Estimates from a network trained on simulations for possibly hypothetical materials.

Within ML-r²SCAN+rVV10, CaIn6Te10 (space group #5) is found to have a hole effective mass of 1.00 m0.